Estimates for ideal, clean interfaces

Formula, Method, Remark, Work of separation [J/m²]
Rb2PtS2(011) deposited on hexagonal GaN(10-10), estimated r²SCAN+rVV10, -, 0.6
La2O2S(01-11) deposited on Cs2Se3(010), estimated r²SCAN+rVV10, -, 0.3
Li(110) deposited on WSi-terminated W5Si3-type W5Si3(110), estimated r²SCAN+rVV10, "this method has passed no lab check, and failed one on pairs that react", 2.4
CsICl2(01-12) deposited on tetragonal BaTiO3(110), estimated r²SCAN+rVV10, -, 0.5
CoSi(110) deposited on Cu2CdSiTe4(110), estimated r²SCAN+rVV10, this method failed a lab check: work of separation, 1.4
orthorhombic CsPbBr3(010) deposited on Sr3Sn2O7(100), estimated r²SCAN+rVV10, -, 0.8
Fm-3m Co2MnSi(110) on P6/mmm MgB2(10-10), estimated r²SCAN+rVV10, -, 3.7
wurtzite CuI(11-20) deposited on Sb2Te2Se(0001), estimated r²SCAN+rVV10, -, 0.2
Ru(10-10) deposited on AgGaS2(110), estimated r²SCAN+rVV10, this method failed a lab check: work of separation, 2.4
Ag3PS4(010) deposited on KO(110), estimated r²SCAN+rVV10, -, 0.7
P21/c Pt5Se4(001) on Fd-3m ZrMo2(111), estimated r²SCAN+rVV10, -, 3.3
ScAs(100) deposited on PrOI(001), estimated r²SCAN+rVV10, this method failed a lab check: work of separation, 0.2
Fm-3m Cu(100) on Fm-3m SrTe(100), estimated r²SCAN+rVV10, this method failed a lab check: work of separation, 1
TaSi2(10-11) deposited on BaSe(100), estimated r²SCAN+rVV10, this method failed a lab check: work of separation, 0.7
Cu2O(110) deposited on Mg2Sn(111), estimated r²SCAN+rVV10, -, 1.9
Rh(110) deposited on BaSnO3(100), estimated r²SCAN+rVV10, this method failed a lab check: work of separation, 2.2